Values estimated by a neural network (not first-principles results)

crystal & functional & remark & V$_t$ shift [V] \\
\hline
amorphous SiO2/HfO2 with an oxide layer of 50% Gd and 50% Nb & ML-r2SCAN & a learned potential made the glass; this method failed a lab check; the HfO2 is largely crystalline & -0.208 \\
amorphous SiO$_2$–HfO$_2$ dielectric stack incorporating a layer of La–Hg–O with cation fractions of 75% La and 25% Hg & ML-r2SCAN & a learned potential made the glass; this method failed a lab check; the HfO2 is largely crystalline & -0.783 \\
amorphous SiO$_2$–HfO$_2$ dielectric stack incorporating a layer of Pr–Sc–O with cation fractions of 75% Pr and 25% Sc & ML-r2SCAN & a learned potential made the glass; this method failed a lab check; the HfO2 is largely crystalline & -0.518 \\
amorphous SiO$_2$–HfO$_2$ dielectric stack incorporating a layer of Li–Zr–O with cation fractions of 75% Li and 25% Zr & ML-r2SCAN & a learned potential made the glass; this method failed a lab check; the HfO2 is largely crystalline & -0.739 \\
amorphous SiO$_2$–HfO$_2$ dielectric stack incorporating a layer of Sr–P–O with cation fractions of 50% Sr and 50% P & ML-r2SCAN & a learned potential made the glass; this method failed a lab check; the HfO2 is largely crystalline & -0.680 \\
amorphous SiO$_2$–HfO$_2$ dielectric stack incorporating a layer of Ce–Tl–O with cation fractions of 75% Ce and 25% Tl & ML-r2SCAN & a learned potential made the glass; this method failed a lab check; the HfO2 is largely crystalline & -0.573 \\
amorphous SiO$_2$–HfO$_2$ dielectric stack incorporating a layer of V–Eu–O with cation fractions of 75% V and 25% Eu & ML-r2SCAN & a learned potential made the glass; this method failed a lab check; the HfO2 is largely crystalline & -0.255 \\
stack with Ti oxide between amorphous SiO$_2$ and amorphous HfO$_2$ & ML-r2SCAN & a learned potential made the glass; this method failed a lab check; the HfO2 is largely crystalline & -0.090 \\
amorphous SiO2/HfO2 with an oxide layer of 75% La and 25% Mo & ML-r2SCAN & a learned potential made the glass; this method failed a lab check; the HfO2 is largely crystalline & -0.517 \\
amorphous SiO$_2$–HfO$_2$ dielectric stack incorporating a layer of Nd–Ta–O with cation fractions of 50% Nd and 50% Ta & ML-r2SCAN & a learned potential made the glass; this method failed a lab check; the HfO2 is largely crystalline & -0.300 \\
amorphous SiO$_2$–HfO$_2$ dielectric stack incorporating a layer of Rb–Tb–O with cation fractions of 50% Rb and 50% Tb & ML-r2SCAN & a learned potential made the glass; this method failed a lab check; the HfO2 is largely crystalline & -1.210 \\
amorphous SiO2/HfO2 with an oxide layer of 50% Dy and 50% Ge & ML-r2SCAN & a learned potential made the glass; this method failed a lab check; the HfO2 is largely crystalline & -0.199 \\
amorphous SiO2/HfO2 with an oxide layer of 50% B and 50% Ho & ML-r2SCAN & a learned potential made the glass; this method failed a lab check; the HfO2 is largely crystalline & -0.237 \\
amorphous SiO$_2$–HfO$_2$ dielectric stack incorporating a layer of Ge–Sn–O with cation fractions of 75% Ge and 25% Sn & ML-r2SCAN & a learned potential made the glass; this method failed a lab check; the HfO2 is largely crystalline & -0.081 \\
amorphous SiO$_2$/HfO$_2$ with a mixed-oxide dipole layer (50% La, 50% Lu, 10.9×10¹⁴ cations/cm²) & ML-r2SCAN & a learned potential made the glass; this method failed a lab check; the HfO2 is largely crystalline & -0.449 \\
amorphous SiO$_2$–HfO$_2$ dielectric stack incorporating a layer of La–Sm–O with cation fractions of 75% La and 25% Sm & ML-r2SCAN & a learned potential made the glass; this method failed a lab check; the HfO2 is largely crystalline & -0.613 \\